Learned estimates of DFT results for possibly hypothetical materials (not simulated directly):

Task: estimate the ML-r2SCAN with HSE06's shift result for amorphous Sn₂₈.₂In₆.₂O₆₅.₆ (remark: a learned potential made the glass; this method failed a lab check).
Answer: predicted Tauc gap energy E_T 2.1 eV

Task: estimate the ML-r2SCAN with HSE06's shift result for amorphous Pb18Te79Se3 (remark: a learned potential made the glass; this method failed a lab check).
Answer: predicted Tauc gap energy E_T 0.5 eV

Q: What does ML-r2SCAN with HSE06's shift give for amorphous Bi50Zr43Hf7 oxide (remark: a learned potential made the glass; this method failed a lab check)?
A: The predicted Tauc gap energy E_T is 3.6 eV.

Q: What does ML-r2SCAN with HSE06's shift give for amorphous Si₁₅.₆Al₁₀.₈Ta₇.₅O₆₆.₁ (remark: a learned potential made the glass; this method failed a lab check)?
A: The predicted Tauc gap energy E_T is 5.2 eV.

Task: estimate the ML-r2SCAN with HSE06's shift result for amorphous W₂₀.₅Bi₇.₂O₇₂.₃ (remark: a learned potential made the glass; this method failed a lab check).
Answer: predicted Tauc gap energy E_T 3.9 eV

Task: estimate the ML-r2SCAN with HSE06's shift result for amorphous Sn₂₁.₅Ti₅.₁W₅.₁O₆₈.₄ (remark: a learned potential made the glass; this method failed a lab check).
Answer: predicted Tauc gap energy E_T 3.5 eV

Task: estimate the ML-r2SCAN with HSE06's shift result for amorphous Ta₂₀.₁Pb₁₀.₆Al₃.₄O₆₅.₉ (remark: a learned potential made the glass; this method failed a lab check).
Answer: predicted Tauc gap energy E_T 4.3 eV

Q: What does ML-r2SCAN with HSE06's shift give for amorphous Pb₃₂.₈Nb₆.₉Hf₃.₄O₅₆.₉ (remark: a learned potential made the glass; this method failed a lab check)?
A: The predicted Tauc gap energy E_T is 3.0 eV.